## TiLa₄Sb₃ (space group I4/mcm, #140), (211) slab
ML-DFT-r2SCAN results
surface energy σ: 0.9 J m-2

## RbHfAsSe (space group P4/nmm, #129), (102) slab
ML-DFT-r2SCAN results
surface energy σ: 0.4 J m-2

## ThCu₂Ge₂ (space group I4/mmm, #139), (001) slab
ML-DFT-r2SCAN results
surface energy σ: 1.4 J m-2

## Te4C3 (space group C2/m), (20-1) surface
ML-DFT-r2SCAN results
surface energy σ: 0.1 J m-2

## Al₅As₃S₃ (space group Pmm2, #25), (132) slab
ML-r2SCAN+rVV10 results
surface energy σ: 0.9 J m-2

## MgAl₂SiAs₄ (space group Cc, #9), (110) slab
ML-DFT-r2SCAN results
surface energy σ: 0.8 J m-2

## Co₃Rh₇ (space group C2/m, #12), (111) slab
ML-DFT-r2SCAN results
surface energy σ: 2.4 J m-2

## Hf₅Ta₂W₂C₉ (space group P3̄m1, #164), (0001) slab
ML-DFT-r2SCAN results
surface energy σ: 2.8 J m-2

## V6ZrSi (space group Pm-3), (201) surface
ML-DFT-r2SCAN results
surface energy σ: 2.4 J m-2

## Na2BaW2O8 (space group R-3), (01-12) surface
ML-DFT-r2SCAN results
surface energy σ: 0.4 J m-2

## Rb4Sc3Ti4 (space group Immm), (001) surface
ML-r2SCAN+rVV10 results
surface energy σ: 0.1 J m-2

## Pb2OF5 (space group C2/m), (11-2) surface
ML-DFT-r2SCAN results
surface energy σ: 0.3 J m-2

## Rb₂Ca₃H₈ (space group P4₂/mnm, #136), (201) slab
ML-DFT-r2SCAN results
surface energy σ: 0.4 J m-2

## YAu2 (space group Fd-3m), (331) surface
ML-DFT-r2SCAN results
surface energy σ: 1.1 J m-2

## K₃MgTiBr₉ (space group P6₃, #173), (112̄0) slab
ML-r2SCAN+D4 results
surface energy σ: 0.2 J m-2

## Ta₂TiFe₇Pd₇ (space group P4mm, #99), (210) slab
ML-DFT-r2SCAN results
surface energy σ: 2.2 J m-2